Surrogate-model predictions

Crystal  Functional  Remark  Work of separation [J/m²]
Fm-3m ScS(100) on P42/n Zr3Ge(100)  ML-r2SCAN+rVV10  -  1.7
Pm-3n V3Si(111) on F-43m BAs(111)B  ML-r2SCAN+rVV10  this method failed a lab check: work of separation  3.5
Cmmm BiTi8O7(010) on Pm-3m FeRh(100)  ML-r2SCAN+rVV10  -  2.4
P41212 Ti5Si4(001) on Pm-3m TiIr3(111)  ML-r2SCAN+rVV10  -  4.4
Os (0001) coating on CaO (001)  ML-r2SCAN+rVV10  this method failed a lab check: a work of adhesion's change between two substrates  1
tetragonal BaWO4 (001)/orthorhombic BiInO3 (100) junction  ML-r2SCAN+rVV10  -  0.9
P21/m ZrTe3(001) on Fm-3m Co(100)  ML-r2SCAN+rVV10  -  1.4
Ir (111) coating on V2C (110)  ML-r2SCAN+rVV10  this method has passed no lab check, and failed one on pairs that react  5.3
Fd-3m LuRh2(100) on P6/mmm HfB2(11-20)  ML-r2SCAN+rVV10  -  4.7
NiAl(110) on Zr-ended Zr2SnC(0001) (211 MAX structure)  ML-r2SCAN+rVV10  this method has passed no lab check, and failed one on pairs that react  3.9
Sc (0001) coating on C54-structured TiSi2 (010)  ML-r2SCAN+rVV10  this method has passed no lab check, and failed one on pairs that react  3.4
Chevrel-phase Mo3Te4 (10-11)/CsCl-type HoHg (110) junction  ML-r2SCAN+rVV10  -  1.7
K (110) coating on C49-structured TiSi2 (010)  ML-r2SCAN+rVV10  this method has passed no lab check, and failed one on pairs that react  1
Fm-3m NaBr(100) on Ibam SiSe2(010)  ML-r2SCAN+rVV10  -  0.2
I-42d CdSnAs2(101) on P3121 Te(10-10)  ML-r2SCAN+rVV10  -  0.4
tetragonal MoO2 (101)/monoclinic NbTe2 (20-1) junction  ML-r2SCAN+rVV10  -  0.7